{"compound": "RhO2 on InGaP2(110)", "method": "ML-r2SCAN with HSE06 band edges", "remark": "this method failed a lab check", "electron barrier [eV]": 1.05}
{"compound": "BaSi on AlGaN2(10-10)", "method": "ML-r2SCAN with HSE06 band edges", "remark": "this method failed a lab check", "electron barrier [eV]": 1.68}
{"compound": "platinum dialuminide on top of silicon(001), with interfacial Sr", "method": "ML-r2SCAN with HSE06 band edges", "remark": "this method failed a lab check", "electron barrier [eV]": 0.51}
{"compound": "nickel germanide on top of aluminum nitride (000-1)", "method": "ML-r2SCAN with HSE06 band edges", "remark": "this method failed a lab check", "electron barrier [eV]": 2.68}
{"compound": "ScPd3 on top of InGaAs2(001)", "method": "ML-r2SCAN with HSE06 band edges", "remark": "this method failed a lab check", "electron barrier [eV]": -0.13}
{"compound": "VPd3 on β-Ga2O3(010)", "method": "ML-r2SCAN with HSE06 band edges", "remark": "this method failed a lab check", "electron barrier [eV]": 0.48}
{"compound": "zirconium monosilicide on top of diamond(001)", "method": "ML-r2SCAN with HSE06 band edges", "remark": "this method failed a lab check", "electron barrier [eV]": 3.98}
{"compound": "VIr on top of silicon(001), with interfacial Mg", "method": "ML-r2SCAN with HSE06 band edges", "remark": "this method failed a lab check", "electron barrier [eV]": 0.54}
{"compound": "yttrium dodecaboride on top of SiGe(001)", "method": "ML-r2SCAN with HSE06 band edges", "remark": "this method failed a lab check", "electron barrier [eV]": 0.59}
{"compound": "Sc2Sb on InP(001)", "method": "ML-r2SCAN with HSE06 band edges", "remark": "this method failed a lab check", "electron barrier [eV]": 0.11}
{"compound": "Ti3SiC2 on AlGaN2(0001)", "method": "ML-r2SCAN with HSE06 band edges", "remark": "this method failed a lab check", "electron barrier [eV]": 2.16}
{"compound": "Ta5B6 on ZnO(0001)", "method": "ML-r2SCAN with HSE06 band edges", "remark": "this method failed a lab check", "electron barrier [eV]": -0.55}